Surrogate-model predictions for possibly hypothetical materials (not first-principles results)

[ML-r²SCAN+rVV10] MgSi3C2N2 in Pmn21: average LTC at room temperature excluding isotope scattering, from r2SCAN Boltzmann transport calculations = 122 W/m-K
[ML-r²SCAN+U] Na2Mn2O5 in Ima2, at 300 K: lattice thermal conductivity κ_pure of isotopically pure material = 4.6 W/m-K
[ML-r2SCAN meta-GGA] Cd2GeO4 in P4322: average LTC at room temperature excluding isotope scattering, from r2SCAN Boltzmann transport calculations = 5.7 W/m-K
[ML-r²SCAN+U] MnFe2TcO6 in R3, at 300 K: lattice thermal conductivity κ_pure of isotopically pure material = 7.9 W/m-K